{"formula": "Li2ZrMoSNO2", "sg": "P-1", "case": "(01-1) surface, from the bulk band edges", "xc": "ML-r2SCAN", "VBM depth below vacuum [eV]": 3.67}
{"formula": "Ti3TaN2", "sg": "Cmcm", "case": "(010) surface", "xc": "ML-r2SCAN", "work function φ [eV]": 3.77}
{"formula": "Y16MnGa15O48", "sg": "P-1", "xc": "ML-r2SCAN", "mh* [m_0]": 17.4}
{"formula": "Y4Al5Ir3Ru", "sg": "I4/mmm", "xc": "ML-r2SCAN", "shear modulus [GPa]": 53}
{"formula": "CoAl (110) in contact with ZrN (110) (rock salt type)", "xc": "ML-r2SCAN+rVV10", "remark": "this method failed a lab check", "work of interfacial separation per unit area [J/m2]": 3.16}
{"formula": "Mn3FeCu4", "sg": "C2", "xc": "ML-r2SCAN", "unscreened plasma frequency [eV]": 3.43}
{"formula": "amorphous Fe55Al27Sr18 oxynitride with 33% N", "xc": "ML-r2SCAN+rVV10", "remark": "a learned potential made the glass", "gravimetric density [g cm⁻³]": 4.41}
{"formula": "film of Hf2Pd on AlN (10-10)", "xc": "ML-r2SCAN with HSE06 band edges", "remark": "this method failed a lab check", "ΦBn [eV]": 2.54}
{"formula": "bilayer Nb2AgS4", "xc": "ML-r2SCAN+rVV10", "remark": "this method failed a lab check", "separation work [J/m2]": 0.406}
{"formula": "SrLaSbSe3", "sg": "P21/m", "xc": "ML-r2SCAN+rVV10", "electron band mass [m_0]": 0.33}
{"formula": "amorphous Ge13Sb7Te63Se17", "xc": "ML-r2SCAN+D3", "remark": "a learned potential made the glass", "predicted band gap excluding tail states [eV]": 1.03}
{"formula": "CsF", "sg": "Pbcm", "xc": "ML-r2SCAN+rVV10", "ΔHf [eV per atom]": -2.89}
{"formula": "InWO3", "sg": "Pm-3m", "xc": "ML-optB86b-vdW", "ΔHf [eV per atom]": -1.62}
{"formula": "Ti2Al8In2PtRh5", "sg": "Cmmm", "xc": "ML-HSE06", "predicted E_gap [eV]": 0.00}
{"formula": "TiRhGa2", "sg": "P4/mmm", "case": "(212) surface", "xc": "ML-r2SCAN", "work function φ [eV]": 4.28}
{"formula": "SrV3O8", "sg": "P21/m", "case": "(100) surface, from the bulk band edges", "xc": "ML-r2SCAN+U", "VBM depth below vacuum [eV]": 7.22}
{"formula": "film of Y5Ge3 on AlAs (001)", "xc": "ML-r2SCAN with HSE06 band edges", "remark": "this method failed a lab check", "ΦBn [eV]": 0.44}
{"formula": "Ba5Pb3", "sg": "I4/mcm", "xc": "ML-r2SCAN", "shear modulus [GPa]": 12.4}
{"formula": "cubic CuI (110) grown on Cs2ZrCl6 (110)", "xc": "ML-r2SCAN+rVV10 with HSE06 band edges", "valence band offset ΔEv (positive if lower in the substrate) [eV]": 3.07}
{"formula": "La2Se2S4O21", "sg": "P21/c", "xc": "ML-r2SCAN", "mh* [m_0]": 21.6}
{"formula": "Ce3PtIn11", "sg": "P4/mmm", "xc": "ML-r2SCAN", "K0 [GPa]": 62}
{"formula": "K7Sc2In7O16", "sg": "P21", "xc": "ML-r2SCAN", "K0 [GPa]": 80}
{"formula": "ScTiNbMn6", "sg": "P63/mmc", "xc": "ML-r2SCAN", "intrinsic resistivity at 300 K [μΩ-cm]": 91}
{"formula": "Ni2Mo3O8", "sg": "C2/c", "xc": "ML-r2SCAN+U", "remark": "without LO-TO splitting", "highest phonon wavenumber at q = 0 (without LO–TO splitting) [cm-1]": 761}
{"formula": "film of CaPb3 on Si (110), with Mo segregated at the interface", "xc": "ML-r2SCAN with HSE06 band edges", "remark": "this method failed a lab check", "ΦBn [eV]": 0.63}
{"formula": "La2GaAl5", "sg": "Amm2", "xc": "ML-r2SCAN", "K0 [GPa]": 67}
{"formula": "film of Nb3In on InAlP2 (001)", "xc": "ML-r2SCAN", "interface energy E_int [J/m2]": 0.02}
{"formula": "Zr6GePPt", "sg": "R3", "xc": "ML-r2SCAN", "unscreened plasma frequency [eV]": 2.47}
{"formula": "HoNiSb (100) contacted by LaCuO3 (01-12)", "xc": "ML-r2SCAN+rVV10 with HSE06 band edges", "remark": "this method failed a lab check; 4f levels left out", "ΦBn [eV]": 0.43}
{"formula": "film of TiRu on InGaAs2 (001)", "xc": "ML-r2SCAN with HSE06 band edges", "remark": "this method failed a lab check", "ΦBn [eV]": -0.10}
{"formula": "CaGa2O4", "sg": "P212121", "case": "calcium vacancy hopping, ion charge: 2, path: the easiest", "xc": "ML-HSE06 on a learned potential's paths", "diffusion barrier [eV]": 1.46}
{"formula": "Ho6ReO12", "sg": "R-3", "xc": "ML-r2SCAN", "total (electronic + ionic) dielectric constant": 20.5}